Neural-network predictions for real and hypothetical materials (not first-principles results):

ML-r2SCAN run on SrPt2CuAu2 (P-3m1) finished: vm = 1.82 km/s
ML-r²SCAN+rVV10 run on As₅La₆Se (C2/m) finished: vm = 2.98 km/s
ML-r2SCAN run on Ti3B3N (Cmcm) finished: vm = 7.00 km/s
ML-r2SCAN run on AgAu₈ (Immm) finished: vm = 1.23 km/s
ML-r2SCAN run on Al₆BiLa₃O₁₆Sr (Pnma) finished: vm = 4.74 km/s
ML-r2SCAN run on Co₂HfNi (P4/mmm) finished: vm = 3.06 km/s
ML-r2SCAN run on Mg₂N₃Nb (Pcca) finished: vm = 4.25 km/s
ML-r2SCAN run on BeNi₅ (Cmmm) finished: vm = 3.89 km/s